Predictions of a model fitted to DFT for known or invented materials (not simulated directly).

With ML-DFT-HSE06, we obtain for ReH₅FeBP₂O₉ (space group P2₁/c, #14) an estimated energy gap of 2.44 eV.